Estimated by a model fitted to DFT

Compound, Symmetry, Case, Method, Remark, Result
hexagonal La2O3, P-3m1, Hf on La's site next to Mg on La's site, surrogate HSE06, shallow levels aren't counted, E(+/0) - E_VBM 0.69 eV
bixbyite In2O3, Ia-3, Mo on In's site next to Ti on In's site, ML-predicted HSE06, shallow levels aren't counted, E(3+/2+) - E_VBM 2.07 eV
MgO, Fm-3m, F on O's site next to Sb on Mg's site, estimated HSE06, shallow levels aren't counted, E(0/-) - E_VBM 6.27 eV
monoclinic HfO2, -, sodium-nickel pair (Na_i–Ni_i), surrogate HSE06, shallow levels aren't counted, E(4+/3+) - E_VBM 0.76 eV
zinc-blende GaAs, -, silver-gallium pair (Ag_Ga–Ga_As), ML-predicted HSE06, shallow levels aren't counted, E(-/2-) - E_VBM 0.8 eV
wurtzite GaN, -, fluorine-nitrogen pair (F_N–N_Ga), ML-predicted HSE06, shallow levels aren't counted, E(2+/+) - E_VBM 1.49 eV
corundum (Al2O3), -, vacancy-aluminum pair (V_O–Al_i), surrogate HSE06, shallow levels aren't counted, E(3+/2+) - E_VBM 5.13 eV
2H-MoS2, No. 194, nitrogen-oxygen pair (N_S–O_i), ML-HSE06, shallow levels aren't counted, E(0/-) - E_VBM 0.35 eV
ceria (CeO2), -, calcium-nitrogen pair (Ca_Ce–N_O), estimated HSE06, shallow levels aren't counted, E(+/0) - E_VBM 2.04 eV
2H-WS2, No. 194, antimony-titanium pair (Sb_W–Ti_W), estimated HSE06, shallow levels aren't counted, E(-/2-) - E_VBM 0.64 eV
low quartz (SiO2), -, sulfur-strontium pair (S_O–Sr_Si), estimated HSE06, shallow levels aren't counted, E(2+/+) - E_VBM 1.69 eV
monoclinic ZrO2, -, nitrogen-sulfur pair (N_O–S_O), surrogate HSE06, shallow levels aren't counted, E(7+/5+) - E_VBM 0.97 eV
cubic BN, -, copper-nitrogen pair (Cu_i–N_i), ML-HSE06, shallow levels aren't counted, E(2+/+) - E_VBM 0.77 eV
diamond (C), -, phosphorus-copper pair (P_C–Cu_i), ML-HSE06, shallow levels aren't counted, E(2+/+) - E_VBM 1.96 eV
beta-SiC, -, bromine-nitrogen pair (Br_Si–N_i), ML-predicted HSE06, shallow levels aren't counted, E(2+/+) - E_VBM 1.15 eV
w-AlN, -, vacancy-iron pair (V_N–Fe_i), ML-HSE06, shallow levels aren't counted, E(2+/+) - E_VBM 2.28 eV